## Hf6WBi2 [P-62m]
ML-DFT (r2SCAN) results
rigidity modulus: 50 GPa

## Rh2Ge [Fm-3m]
ML-DFT (r2SCAN) results
rigidity modulus: 48.6 GPa

## SbIr3Te6 [P1, no. 1]
ML-r2SCAN+rVV10 results
rigidity modulus: 56 GPa

## CsCu2Br2 [P-42m, no. 111]
ML-DFT (r2SCAN) results
rigidity modulus: 7.9 GPa

## VRe3C2 [P63/mmc, no. 194]
ML-DFT-PBEsol results
rigidity modulus: 232 GPa

## SrTm7Hg22Pb [P4/mmm, no. 123]
ML-DFT (r2SCAN) results
rigidity modulus: 16.5 GPa

## Pd15WO32 [Fmmm]
ML-r2SCAN+U results
rigidity modulus: 79 GPa

## Cu16H20MnCl8O6 [P-1]
ML-r2SCAN+rVV10 results
rigidity modulus: 13.8 GPa

## BaSc2BiSb [P-3m1, no. 164]
ML-r2SCAN+rVV10 results
rigidity modulus: 21.6 GPa

## Y3Ti27N5 [Cmmm, no. 65]
ML-DFT (r2SCAN) results
rigidity modulus: 66 GPa

## Ba2Ni2Ge [R-3m, no. 166]
ML-r2SCAN+rVV10 results
rigidity modulus: 12.0 GPa

## TmZr4Au [F-43m, no. 216]
ML-DFT (r2SCAN) results
rigidity modulus: 33.8 GPa

## CaGeVO4 [Pnma]
ML-r2SCAN+U results
rigidity modulus: 53 GPa

## Rh20H22Ca2N2O8 [P-1, no. 2]
ML-r2SCAN+rVV10 results
rigidity modulus: 48.0 GPa

## La3MgO [Pm-3m, no. 221]
ML-DFT (r2SCAN) results
rigidity modulus: 34.3 GPa

## Sc16Sn3Se8 [Cmcm, no. 63]
ML-r2SCAN+rVV10 results
rigidity modulus: 44.1 GPa

## Ba4La4Al3TlZn4 [Pnma, no. 62]
ML-DFT (r2SCAN) results
rigidity modulus: 16.8 GPa

## CuMn2TeS4 [I-4, no. 82]
ML-DFT (r2SCAN) results
rigidity modulus: 12.6 GPa

## VFeIrGe [F-43m, no. 216]
ML-DFT (r2SCAN) results
rigidity modulus: 68 GPa

## AlHf5N8 [F-43m, no. 216]
ML-DFT (r2SCAN) results
rigidity modulus: 88 GPa

## C16H16BrF3O2 [P21]
ML-r2SCAN+rVV10 results
rigidity modulus: 4.70 GPa

## CaTi9Fe3Ni4As9 [Pmmm, no. 47]
ML-DFT (r2SCAN) results
rigidity modulus: 74 GPa

## Rb2ReTcMo2O14 [C2/m, no. 12]
ML-r2SCAN+U results
rigidity modulus: 11.8 GPa

## BaYMgTaO6 [Pc, no. 7]
ML-DFT (r2SCAN) results
rigidity modulus: 79 GPa

## Nb4VFe5 [P4/mmm, no. 123]
ML-DFT (r2SCAN) results
rigidity modulus: 67 GPa

## Sc4PtCu3 [R-3m, no. 166]
ML-DFT (r2SCAN) results
rigidity modulus: 44.9 GPa

## Na2Ni6IrH9 [P-31m, no. 162]
ML-DFT (r2SCAN) results
rigidity modulus: 46.0 GPa

## Mg3GaAs6O [R3m]
ML-DFT (r2SCAN) results
rigidity modulus: 25.2 GPa

## MnSn15Te16 [Im-3m, no. 229]
ML-r2SCAN+rVV10 results
rigidity modulus: 27.8 GPa

## LiBaYbAlSbSe2 [P63/mmc, no. 194]
ML-DFT (r2SCAN) results
rigidity modulus: 29.8 GPa

## Ta2PdS5 [Cmcm, no. 63]
ML-r2SCAN+rVV10 results
rigidity modulus: 25.4 GPa

## Ga3O5 [P21/c, no. 14]
ML-r2SCAN+U results
rigidity modulus: 65 GPa